Rough figures, taken from calculations and perturbed at random

| Crystal | Space group | Case | Method | Pair binding energy (C_O^• + Ca_Hf′′ -> (C_O–Ca_Hf)′, positive = bound) [eV] |
|---|---|---|---|---|
| monoclinic hafnium dioxide | P21/c | Ca–C defect pair (Ca_Hf–C_O) | approximate HSE06 | 1.63 |